ML estimates for known or invented materials.

ML-r2SCAN on a learned potential's paths run on GaInAg2Te4 (I-4, tetragonal), interstitial Ag (Ag_i) diffusion, ion charge: 1, path: the easiest finished: barrier height for migration = 0.19 eV
ML-DD-RSH-CAM run on VAgTeO5 (P21/c, monoclinic), vanadium self-interstitial (remark: further charges may be stable) finished: (1+/0) donor level above the valence band = 2.71 eV
ML-r2SCAN with HSE06 band edges run on RuFeSr2O6 (P1, triclinic), vacant Sr site (Vac_Sr) (remark: further charges may be stable) finished: (0/1-) acceptor level above the valence band = 0.44 eV
ML-r2SCAN+rVV10 run on Mo(110) in contact with spinel-structured ZnGa2O4(001) (remark: this method failed a lab check) finished: work of interfacial separation per unit area = 1.70 J m⁻²
ML-r2SCAN+rVV10 run on Pm-3n V3Sn(100) on P63/mmc CaAgP(10-14), fit 2 (remark: this method failed a lab check) finished: interface separation energy = 2.25 J m⁻²
ML-r2SCAN+rVV10 run on Hf4C3N(01-18) slab (R-3m, rhombohedral) finished: E_surf = 2.04 J m⁻²
ML-r²SCAN run on Bi2TiHf (P4/mmm, tetragonal) finished: resistivity ρ at 300 K = 34.5 μΩ cm
ML-HSE06 run on Ac2BaGeSe2 (P63/mmc, hexagonal) finished: predicted VBM–CBM gap = 0.25 eV
ML-r2SCAN+rVV10 run on In3Ga3Te10Mo2Se3(111) slab (Cm, monoclinic), from the bulk band edges finished: ionisation energy = 5.12 eV
ML-r2SCAN with HSE06 band edges run on ZrAs on a GaN(0001) substrate (remark: this method failed a lab check) finished: n-type barrier height = 0.84 eV
ML-r²SCAN run on amorphous SiO2/HfO2 stack with an oxide layer whose cations are 75% calcium and 25% titanium (remark: a learned potential made the glass; this method failed a lab check; the HfO2 is largely crystalline) finished: ΔV_th = -0.660 V
ML-r²SCAN run on Ca3Zn on top of a-SiO2 (remark: a learned potential made the glass) finished: unrelaxed interfacial separation energy per unit area = 2.97 J m⁻²
ML-r2SCAN+rVV10 run on TiSi2-type RuAl2(001) on top of HfO2(001) (Pbca) (remark: this method failed a lab check) finished: interface separation energy = 1.79 J m⁻²
ML-r2SCAN+rVV10 run on bilayer Sb2S3 (remark: this method failed a lab check) finished: separation work = 0.291 J m⁻²
ML-HSE06+SOC run on CdTe/Hg0.6875Cd0.3125S0.125Se0.0625Te0.8125 on CdTe(110) (remark: this method failed a lab check) finished: valence band offset (CdTe relative to Hg0.6875Cd0.3125S0.125Se0.0625Te0.8125) = -0.29 eV
ML-r2SCAN+rVV10 run on BiU2CsSiTe2 (I-4m2, tetragonal) finished: rigidity modulus = 19.4 GPa
ML-RPBE run on Ir3Co(111) slab (Pm-3m, cubic) finished: RPBE adsorption energy of H = -0.36 eV
ML-r2SCAN+rVV10 run on Ra3Ba21Sb8P8 (R3m, rhombohedral), neutral vacant P site (Vac_P), under phosphorus-rich conditions finished: energy of formation = 3.21 eV
ML-r2SCAN with HSE06's shift run on amorphous Sr72Ga16Ca12 oxynitride with 32% N (remark: a learned potential made the glass; this method failed a lab check) finished: predicted optical gap E_opt from Tauc extrapolation = 2.54 eV
ML-HSE06+SOC run on AlAs/In0.5Ga0.5As0.3125P0.6875 on In0.25Al0.75P(110) (remark: this method failed a lab check) finished: conduction band offset (In0.5Ga0.5As0.3125P0.6875 relative to AlAs) = 0.12 eV
ML-r2SCAN+rVV10 with HSE06 band edges run on Pa-3 RuTe2(110) on Pnma Ca3SiO(110), fit 2 finished: valence band offset (RuTe2 relative to Ca3SiO) = -1.14 eV
ML-HSE06 run on Ca2VO7As (Cm, monoclinic) finished: high-frequency dielectric constant ε_∞ = 3.03
ML-r2SCAN+rVV10 with HSE06 band edges run on film of cubic GaSb(100) on tetragonal AlInP2(100) [zincblende (110)] finished: valence band offset (GaSb relative to AlInP2) = 1.08 eV
ML-r²SCAN run on PtPdGe2(010) slab (P21/m, monoclinic) finished: E_surf = 1.24 J m⁻²